Estimates, from a fitted model

For each compound: ML-estimated mean atomic volume [Å³ per atom]; ML-estimated melting temperature T_m [K]; ML-estimated highest phonon frequency [cm^-1]; ML-estimated Debye temperature [kelvins]
TlSnAs3S6: 24.6 738 379 196
C3Gd5: 21.6 1767 400 237
MgAs4Rh5.82Hf0.18: 15.02 1564 327 306
GeH9C3N2Br3: 13.53 405 2928 198
RbZrB5O11H: 12.11 1141 2003 434
LiGaC16N12O4F24: 13.07 393 2153 230
Ce3B2Br3O6: 17.32 1552 1180 290
Nd3YWO9: 13.85 2225 813 412
ordered ZnSi0.5Ge0.5As2: 22.0 1190 391 335
NaNdAl4Se8: 25.1 1299 418 228
Hg3AsIO4: 18.85 852 756 160
Sr1.5Ca0.5Cr2H2OF10: 12.12 1083 1366 377
MgPH7CNS5: 15.13 571 2635 271
LiYbSn: 24.1 1233 288 226
Pd2RbF5: 15.90 996 523 240
MgP3H13C3ClO6: 10.91 501 3028 333
InSnP3: 22.2 947 373 267
PtHg3(SCl2)2: 25.1 720 401 129
BiHS: 20.3 644 1546 165
LuIn5Co: 21.6 1181 206 242
SmP3Ni5: 13.12 1625 390 423
RbNaAsHO3: 15.74 774 1508 278
Ba2Ga2GdO6I: 18.77 1844 768 290
HoH0.75S1.25: 17.13 1739 940 322
SrZnMo2O6: 11.87 1583 784 474
TbCo2.25Ni0.75B2: 11.29 1778 611 535
Na2BaC2O4: 15.13 1006 1508 303
PrOBiS2: 22.3 1459 445 225
Ca2Gd2Si4SO16: 12.37 1663 1129 496
AlC2H6SeBr3: 17.34 401 2965 161
Lu0.94Tb0.06: 29.6 1770 144 180
DyCr2Na6PO6: 14.56 1484 693 422